Predictions of a model fitted to DFT

Calculations on Mg2BN (Cmcm) with ML-r²SCAN yield a mean sound speed of 6.09 km/s. Calculations on perovskite PrGaO₃ with ML-r²SCAN yield a mean sound speed of 3.90 km/s. Calculations on tetragonal Ca₅GeSi₂ (I4/mcm) with ML-r²SCAN yield a mean sound speed of 3.91 km/s. Calculations on monoclinic ZrScAlNiS₆ (P2₁/c) with ML-r²SCAN yield a mean sound speed of 3.51 km/s. Calculations on BaHg2Sn2 (C2/m) with ML-r²SCAN yield a mean sound speed of 1.75 km/s. With ML-r²SCAN+rVV10, we obtain for tetragonal Ba₄ZrAs₄ (P4₂/nmc) a mean sound speed of 2.04 km/s. Calculations on orthorhombic FeIr₂Pt₂ (Immm) with ML-r²SCAN yield a mean sound speed of 2.88 km/s. With ML-r²SCAN, we obtain for orthorhombic CoPd₃ (Pnnm) a mean sound speed of 2.60 km/s. With ML-r²SCAN+rVV10, we obtain for PtCaS3 (Pnma) a mean sound speed of 2.67 km/s. Calculations on BaMgZn2Ga (I-4m2) with ML-r²SCAN yield a mean sound speed of 2.47 km/s. Calculations on monoclinic Ba₂PtAg (P2₁/m) with ML-r²SCAN yield a mean sound speed of 1.55 km/s. Calculations on monoclinic NiPt₅Ag₂ (P2₁/m) with ML-r²SCAN yield a mean sound speed of 2.17 km/s.